Compound	Theory	Remark	Result
junction between LaAlxSc1−xO3 (x = 0.5) and NaNbO3 on a (001) LaAl0.75Ga0.25O3 substrate	an ML model of a dielectric-dependent hybrid + SOC	this method failed a lab check	conduction-band edge of NaNbO3 above that of LaAl0.5Sc0.5O3 -2.97 eV
junction between β-(AlxGa1−x)2O3 (x = 0.25) and β-AlxIn1−xGaO3 (x = 0.75) on a (−201) β-Al0.25Ga1.75O3 substrate	an ML model of a dielectric-dependent hybrid + SOC	this method failed a lab check	conduction-band edge of β-Al0.75In0.25GaO3 above that of β-Al0.5Ga1.5O3 0.17 eV
junction between β-Al0.25In0.5Ga1.25O3 and β-(InxGa1−x)2O3 (x = 0.125) on a (−201) β-Al0.25Ga1.75O3 substrate	an ML model of a dielectric-dependent hybrid + SOC	this method failed a lab check	conduction-band edge of β-In0.25Ga1.75O3 above that of β-Al0.25In0.5Ga1.25O3 0.01 eV
junction between β-(AlxGa1−x)2O3 (x = 0.375) and β-AlxIn1−xGaO3 (x = 0.75) on a (010) β-Ga2O3 substrate	an ML model of a dielectric-dependent hybrid + SOC	this method failed a lab check	conduction-band edge of β-Al0.75In0.25GaO3 above that of β-Al0.75Ga1.25O3 -0.26 eV
junction between SrHfO3 and LaScO3 on a (001) BaTiO3 substrate	an ML model of a dielectric-dependent hybrid + SOC	this method failed a lab check	conduction-band edge of LaScO3 above that of SrHfO3 0.37 eV
NaSbO3/AgSbO3 on GdScO3(001)	an ML model of a dielectric-dependent hybrid + SOC	this method failed a lab check	conduction-band edge of AgSbO3 above that of NaSbO3 -0.74 eV
junction between CaZrxGe1−xO3 (x = 0.5) and PbTixGe1−xO3 (x = 0.25) on a (001) YInO3 substrate	an ML model of a dielectric-dependent hybrid + SOC	this method failed a lab check	conduction-band edge of PbTi0.25Ge0.75O3 above that of CaZr0.5Ge0.5O3 -2.32 eV
junction between β-AlInxGa1−xO3 (x = 0.25) and β-AlInxGa1−xO3 (x = 0.5) on a (010) β-Ga2O3 substrate	an ML model of a dielectric-dependent hybrid + SOC	this method failed a lab check	conduction-band edge of β-AlIn0.5Ga0.5O3 above that of β-AlIn0.25Ga0.75O3 -0.59 eV
junction between β-(AlxGa1−x)2O3 (x = 0.375) and β-Al1.25In0.5Ga0.25O3 on a (010) β-Al0.25Ga1.75O3 substrate	an ML model of a dielectric-dependent hybrid + SOC	this method failed a lab check	conduction-band edge of β-Al1.25In0.5Ga0.25O3 above that of β-Al0.75Ga1.25O3 -0.43 eV
β-In0.25Ga1.75O3/β-Al1.5Ga0.5O3 on β-Al0.75Ga1.25O3(−201)	an ML model of a dielectric-dependent hybrid + SOC	this method failed a lab check	conduction-band edge of β-Al1.5Ga0.5O3 above that of β-In0.25Ga1.75O3 1.35 eV
junction between β-Al0.75In0.5Ga0.75O3 and β-(AlxGa1−x)2O3 (x = 0.375) on a (010) β-AlGaO3 substrate	an ML model of a dielectric-dependent hybrid + SOC	this method failed a lab check	conduction-band edge of β-Al0.75Ga1.25O3 above that of β-Al0.75In0.5Ga0.75O3 0.98 eV
junction between β-(AlxIn1−x)2O3 (x = 0.75) and β-AlInxGa1−xO3 (x = 0.5) on a (001) β-Al0.75Ga1.25O3 substrate	an ML model of a dielectric-dependent hybrid + SOC	this method failed a lab check	conduction-band edge of β-AlIn0.5Ga0.5O3 above that of β-Al1.5In0.5O3 -0.72 eV
YScO3/Y0.5Bi0.5ScO3 on PbZr0.75Ti0.25O3(001)	an ML model of a dielectric-dependent hybrid + SOC	this method failed a lab check	conduction-band edge of Y0.5Bi0.5ScO3 above that of YScO3 -1.51 eV
junction between β-Ga2O3 and β-(AlxIn1−x)2O3 (x = 0.75) on a (001) β-Al1.25In0.25Ga0.5O3 substrate	an ML model of a dielectric-dependent hybrid + SOC	this method failed a lab check	conduction-band edge of β-Al1.5In0.5O3 above that of β-Ga2O3 0.78 eV
junction between SrHfO3 and CaSnO3 on a (001) SrZr0.25Hf0.75O3 substrate	an ML model of a dielectric-dependent hybrid + SOC	this method failed a lab check	conduction-band edge of CaSnO3 above that of SrHfO3 -2.25 eV
junction between BiScO3 and LaAlO3 on a (001) NaTa0.75Sb0.25O3 substrate	an ML model of a dielectric-dependent hybrid + SOC	this method failed a lab check	conduction-band edge of LaAlO3 above that of BiScO3 0.94 eV
junction between SrHfO3 and BiScO3 on a (001) BaSnO3 substrate	an ML model of a dielectric-dependent hybrid + SOC	this method failed a lab check	conduction-band edge of BiScO3 above that of SrHfO3 -1.78 eV
K0.5Na0.5NbO3/LaScO3 on BaSnO3(001)	an ML model of a dielectric-dependent hybrid + SOC	this method failed a lab check	conduction-band edge of LaScO3 above that of K0.5Na0.5NbO3 3.00 eV
junction between KTaO3 and SrZrO3 on a (001) Sr0.5Pb0.5Zr0.5Sn0.5O3 substrate	an ML model of a dielectric-dependent hybrid + SOC	this method failed a lab check	conduction-band edge of SrZrO3 above that of KTaO3 1.84 eV
SrSn0.5Ti0.5O3/Sr0.5Pb0.5Sn0.75Ge0.25O3 on SrTiO3(001)	an ML model of a dielectric-dependent hybrid + SOC	this method failed a lab check	conduction-band edge of Sr0.5Pb0.5Sn0.75Ge0.25O3 above that of SrSn0.5Ti0.5O3 -1.53 eV
β-Al0.75Ga1.25O3/β-In0.25Ga1.75O3 on β-Al0.25In0.25Ga1.5O3(001)	an ML model of a dielectric-dependent hybrid + SOC	this method failed a lab check	conduction-band edge of β-In0.25Ga1.75O3 above that of β-Al0.75Ga1.25O3 -0.73 eV
junction between LaAlxSc1−xO3 (x = 0.5) and K0.5Na0.5Ta0.25Nb0.75O3 on a (001) KTa0.25Nb0.75O3 substrate	an ML model of a dielectric-dependent hybrid + SOC	this method failed a lab check	conduction-band edge of K0.5Na0.5Ta0.25Nb0.75O3 above that of LaAl0.5Sc0.5O3 -3.12 eV
junction between La0.5Y0.5Al0.25In0.75O3 and CaxPb1−xHfO3 (x = 0.5) on a (001) SrTiO3 substrate	an ML model of a dielectric-dependent hybrid + SOC	this method failed a lab check	conduction-band edge of Ca0.5Pb0.5HfO3 above that of La0.5Y0.5Al0.25In0.75O3 -0.20 eV
junction between β-Al0.5In0.25Ga1.25O3 and β-(AlxGa1−x)2O3 (x = 0.625) on a (010) β-Al0.5Ga1.5O3 substrate	an ML model of a dielectric-dependent hybrid + SOC	this method failed a lab check	conduction-band edge of β-Al1.25Ga0.75O3 above that of β-Al0.5In0.25Ga1.25O3 1.13 eV